rhombohedral Ti₂Si₂SnAu₄ (R3̄m) by ML-r2SCAN meta-GGA → interband part of Im ε(ω) at a photon energy of 5 eV 8.38
orthorhombic Zn₅Fe₁₄Ag₃Pd₇ (Pmmn) by ML-r2SCAN meta-GGA → interband part of Im ε(ω) at a photon energy of 5 eV 6.14
orthorhombic La₃Ir₂Sn₇ (Cmmm) by ML-r2SCAN meta-GGA → interband part of Im ε(ω) at a photon energy of 5 eV 9.0
orthorhombic CaPd₆In₅ (Cmmm) by ML-r2SCAN meta-GGA → interband part of Im ε(ω) at a photon energy of 5 eV 6.86
monoclinic V₈Cr₉Co₃O₈ (Cm) by ML-r2SCAN meta-GGA → interband part of Im ε(ω) at a photon energy of 5 eV 7.37
La2YSc (C2/m) by ML-r2SCAN meta-GGA → interband part of Im ε(ω) at a photon energy of 5 eV 3.57
orthorhombic In₆AgZn₂ (Fmmm) by ML-r2SCAN meta-GGA → interband part of Im ε(ω) at a photon energy of 5 eV 1.38
monoclinic Cu₂Mn₂Ga (C2/m) by ML-r2SCAN meta-GGA → interband part of Im ε(ω) at a photon energy of 5 eV 7.95
tetragonal Nb₂Ag₂Pt (P4/mbm) by ML-r2SCAN meta-GGA → interband part of Im ε(ω) at a photon energy of 5 eV 9.4
hexagonal Ca₂Ni₄PdB₄ (P6₃mc) by ML-r2SCAN meta-GGA → interband part of Im ε(ω) at a photon energy of 5 eV 6.03
monoclinic Ba₄La₂Ir₅Rh (Cm) by ML-r2SCAN meta-GGA → interband part of Im ε(ω) at a photon energy of 5 eV 6.56
monoclinic Y₉Be₂Cu₈Rh₃Au₃ (P2/m) by ML-r2SCAN meta-GGA → interband part of Im ε(ω) at a photon energy of 5 eV 6.30
HfNiPt (P63/mmc) by ML-r2SCAN meta-GGA → interband part of Im ε(ω) at a photon energy of 5 eV 11.4
LaPd3Sb (Imma) by ML-r2SCAN meta-GGA → interband part of Im ε(ω) at a photon energy of 5 eV 7.07
tetragonal La₂Rh₃ZnAl₄ (P4̄m2) by ML-r2SCAN meta-GGA → interband part of Im ε(ω) at a photon energy of 5 eV 6.35
Ru2Ni5Cu5 (C2/m) by ML-r2SCAN meta-GGA → interband part of Im ε(ω) at a photon energy of 5 eV 5.56
Nb6Mo5Pd (Immm) by ML-r2SCAN meta-GGA → interband part of Im ε(ω) at a photon energy of 5 eV 17.1
cubic TbNi₄Cd (F4̄3m) by ML-r2SCAN meta-GGA → interband part of Im ε(ω) at a photon energy of 5 eV 8.02
Ba24In2Ag6Pd (C2/m) by ML-r2SCAN meta-GGA → interband part of Im ε(ω) at a photon energy of 5 eV 2.35
cubic Er₆Au₂₃Ge (Fm3̄m) by ML-r2SCAN meta-GGA → interband part of Im ε(ω) at a photon energy of 5 eV 6.59
rhombohedral Mn₂V₂Cu₂Rh₁₃ (R3̄) by ML-r2SCAN meta-GGA → interband part of Im ε(ω) at a photon energy of 5 eV 5.93
orthorhombic Sr₂Mg₅Al₅ (Pmmm) by ML-r2SCAN meta-GGA → interband part of Im ε(ω) at a photon energy of 5 eV 2.49
V4Ru3Pt2 (C2/m) by ML-r2SCAN meta-GGA → interband part of Im ε(ω) at a photon energy of 5 eV 9.3
Ca3Pt2Ga (P4/mmm) by ML-r2SCAN meta-GGA → interband part of Im ε(ω) at a photon energy of 5 eV 5.27